## cubic Ti2VAl (110) in Fm-3m
ML-r²SCAN results
workfunction: 4.39 eV

## Ba3Sr6As4N2 in Pnma
ML-r²SCAN results
static dielectric constant κ: 28.9

## trigonal Ti3Tl2N2 (10-16) in P-3m1
ML-r²SCAN results
workfunction: 3.73 eV

## LaHfSbO6 in R-3m
ML-r²SCAN+rVV10 results
electron band mass: 0.68 m_e

## amorphous Si84Sc16 oxynitride with 9% N
ML-r²SCAN results
remark: a learned potential made the glass
form. energy: -2.81 eV per atom

## InMoAs2PO12 in R-3, neutral O vacancy, O-rich
ML-r²SCAN results
energy of formation: 2.01 eV

## tetragonal NbAs(001)/tetragonal MgSiAs2(110) interface
ML-r²SCAN+rVV10 with HSE06 band edges results
remark: this method failed a lab check
Schottky barrier Φn: 0.82 eV

## orthorhombic Zn2TaN3 in Cmc21, Cu_i
an ML model of the study of a defect (r²SCAN, against HSE06's band edges, with one trapped carrier's self-interaction removed) results
remark: further charges may be stable
ΔEf of the defect at midgap under optimal growth conditions for its formation: 2.60 eV

## hexagonal Ba7Ga6C36 in P-62m
ML-r²SCAN+rVV10 results
bulk modulus: 106 GPa

## Hg0.5625Mg0.4375Se0.1875Te0.8125/CdTe heterostructure on CdTe(001)
ML-HSE06 + spin-orbit coupling results
remark: this method failed a lab check
conduction band lineup (second layer measured from the first layer): 0.43 eV

## triclinic V2Ga4AgPd13 in P-1
ML-r²SCAN results
shear modulus G: 52 GPa

## monoclinic Ca7CuZn8O16 in P21
ML-r²SCAN results
ΔHf: -2.21 eV per atom

## cubic ScSb in Fm-3m
ML-r²SCAN results
estimated electronic band gap: 0.00 eV

## amorphous Sb46Zr21Na18B15 oxide
ML-r²SCAN results
remark: a learned potential made the glass
static dielectric constant: 12.9

## amorphous W53Ta40La7 oxide
ML-r²SCAN with HSE06's shift results
remark: a learned potential made the glass; this method failed a lab check
estimated optical band gap (Tauc): 4.15 eV

## amorphous Si–La–Ti–O (28.9 at.% Si, 3.7 at.% La, 1.4 at.% Ti and 66 at.% O)
ML-r²SCAN results
remark: a learned potential made the glass
form. energy: -3.02 eV per atom

## cubic C(100)/zinc-blende AlSb(110) heterointerface
ML-r²SCAN+rVV10 with HSE06 band edges results
valence band lineup (film measured from the substrate): -0.30 eV

## hexagonal GdPtAl in P-62m, neutral Vac_Al, Al-rich
ML-r²SCAN results
energy of formation: 2.13 eV

## orthorhombic CaMnO3 (011) in Cmcm
ML-r²SCAN results
ionization energy: 5.79 eV

## hexagonal Nb in P63/mmc, dilute Zn impurity
ML-r²SCAN results
impurity solution energy relative to its pure element: -0.11 eV

## amorphous Si–Al–B–O (20.8 at.% Si, 12.5 at.% Al, 2.5 at.% B and 64.2 at.% O)
ML-r²SCAN with HSE06's shift results
remark: a learned potential made the glass; this method failed a lab check
estimated optical band gap (Tauc): 6.62 eV

## amorphous GaGeTeSe (atomic ratio Ga:Ge:Te:Se = 16:16:8:60)
ML-r²SCAN results
remark: a learned potential made the glass
static dielectric constant: 11.2

## orthorhombic TlNiPuSe3 in Cmcm
ML-r²SCAN results
plasma frequency ωp: 1.26 eV

## CuInZrSe3 in P21/m
ML-r²SCAN and HSE06 results
high-frequency dielectric constant: 10.5